Estimated by a model fitted to DFT

When a Ni–Si defect pair (NiY–SiO) in cubic yttrium(III) oxide is calculated with ML-estimated HSE06 hybrid DFT (remark: shallow levels aren't counted), the (-2/-1) double acceptor level above the valence band is 4.01 eV.

When interstitial F next to interstitial Fe in diamond cubic Si (Fd-3m) is calculated with surrogate HSE06 hybrid DFT (remark: shallow levels aren't counted), the (0/+1) donor level above the valence band is 0.33 eV.

When a Ga–Ta defect pair (GaAl–TaAl) in α-aluminium oxide is calculated with ML-estimated HSE06 hybrid DFT (remark: shallow levels aren't counted), the (-3/-2) triple acceptor level above the valence band is 7.92 eV.

We ran estimated HSE06 hybrid DFT on a Sc–vacancy defect pair (ScW–VSe) in 2H-tungsten(IV) selenide (P63/mmc, no. 194) (remark: shallow levels aren't counted) and found that its donor ionization energy (0/+1) is 1.16 eV.

When a Ga–La defect pair (GaSb–LaGa) in cubic gallium(III) antimonide is calculated with surrogate HSE06 hybrid DFT, the binding energy of the complex (positive means attraction) for n-type limit, E_F = E_c is 0.26 eV.

When a Ca–vacancy defect pair (CaGe–VGe) in α-quartz germanium oxide is calculated with estimated HSE06 hybrid DFT, the binding energy of the complex (positive means attraction) for Ca_Ge′ + V_Ge× ⇌ (Ca_Ge–V_Ge)′ is 2.83 eV.

We ran ML-estimated HSE06 hybrid DFT on a Cd–Cl defect pair (CdSn–ClO) in rutile tin(IV) oxide (P42/mnm, no. 136) and found that its binding energy of the complex (positive means attraction) for E_F = E_v + E_g/2 is 1.6 eV.

We ran estimated r2SCAN meta-GGA on Ga hopping between interstitial positions in fluorite-type calcium difluoride (q=+1) and found that its migration barrier is 1.17 eV.

We ran ML-estimated HSE06 hybrid DFT on an In–Cu defect pair (In_Zr–Cu_i) in monoclinic zirconium oxide (P21/c, no. 14) (remark: shallow levels aren't counted) and found that its (+1/+2) double donor level above the valence band is 0.65 eV.

We ran estimated r2SCAN meta-GGA on Sb migration by the interstitial mechanism in Si3N4 (P63/m) (β-phase, charge +3) and found that its migration barrier is 0.35 eV.

We ran ML-estimated r2SCAN meta-GGA on Si-vacancy-assisted migration of Si-site Ba in 4H-carborundum (q=+2) and found that its migration barrier is 5.15 eV.

We ran ML-estimated HSE06 hybrid DFT on a F–Na defect pair (FO–NaZr) in HfZrO4 (hafnium zirconate) (Pc, no. 7) (an ordered alloy) (remark: shallow levels aren't counted) and found that its donor ionization energy (0/+1) is 4.84 eV.

We ran ML-HSE06 hybrid DFT on P on Hf's site next to interstitial K in monoclinic HfO2 (P21/c) and found that its binding energy of the complex (positive means attraction) for P_Hf′′′ + K_i• ⇌ (P_Hf–K_i)′′ is 1.82 eV.

When a Zn–N defect pair (Zn_Ga–N_i) in beta-gallia is calculated with ML-HSE06 hybrid DFT (remark: shallow levels aren't counted), the acceptor ionization energy (-1/0) is 2.96 eV.

When a Sr–Ti defect pair (SrSc–TiSc) in cubic scandium(III) oxide (Ia-3, no. 206) is calculated with estimated HSE06 hybrid DFT, the binding energy of the complex (positive means attraction) for Sr_Sc′ + Ti_Sc′ ⇌ (Sr_Sc–Ti_Sc)′′ is -0.11 eV.

We ran surrogate r2SCAN meta-GGA on Ru hopping between interstitial positions in zinc-blende indium monophosphide (q=0) and found that its migration barrier is 0.92 eV.

When F on O's site next to interstitial Fe in InGaZnO4 (P2/m) (an ordered alloy) is calculated with estimated HSE06 hybrid DFT, the binding energy of the complex (positive means attraction) for F_O• + Fe_i× ⇌ (F_O–Fe_i)• is 0.21 eV.

When Fe hopping between interstitial positions in rhombohedral lanthanum aluminum oxide (q=+2) is calculated with ML-predicted r2SCAN meta-GGA, the migration barrier is 2.13 eV.

We ran estimated HSE06 hybrid DFT on a Ge–I defect pair (GeSi–IO) in α-quartz silicon(IV) oxide and found that its binding energy of the complex (positive means attraction) for Ge_Si× + I_O× ⇌ (Ge_Si–I_O)× is 1.37 eV.

When O migration by the vacancy mechanism in ZnTe (F-43m) (zinc-blende, on Te's site, paired with a vacancy of Te, charge +2) is calculated with surrogate r2SCAN meta-GGA, the migration barrier is 1.51 eV.

When an Ag–Cl defect pair (AgTi–ClO) in anatase (titanium(IV) oxide) is calculated with surrogate HSE06 hybrid DFT (remark: shallow levels aren't counted), the (+2/+6) transition level above the valence band is 0.91 eV.

We ran ML-HSE06 hybrid DFT on a Ti–Li defect pair (Ti_Ga–Li_i) in hexagonal gallium mononitride and found that its binding energy of the complex (positive means attraction) for Ti_Ga× + Li_i• ⇌ (Ti_Ga–Li_i)• is 0.16 eV.

When Cu migration by the interstitial mechanism in SrTiO3 (I4/mcm) (tetragonal, charge +3) is calculated with estimated r2SCAN meta-GGA, the migration barrier is 1.73 eV.

We ran surrogate HSE06 hybrid DFT on a Sn–Cr defect pair (Sn_Al–Cr_i) in wurtzite aluminium nitride (P63mc, no. 186) (remark: shallow levels aren't counted) and found that its acceptor ionization energy (-1/0) is 4.48 eV.